Crystal & Space group & Functional & Strongest infrared line [cm-1] \\
\hline
Y$_2$LiSbO$_6$ & P2$_1$/c, #14 & ML-r2SCAN and HSE06 & 360 \\
potassium sodium tungsten oxide K$_3$NaW$_2$O$_8$ & P4$_2$/mcm, #132 & ML-r2SCAN meta-GGA & 883 \\
strontium magnesium tantalum fluoride SrMgTa$_2$F$_{14}$ & P1, #1 & ML-r2SCAN meta-GGA & 568 \\
CaAsF$_7$ & P2$_1$/m, #11 & ML-r2SCAN meta-GGA & 622 \\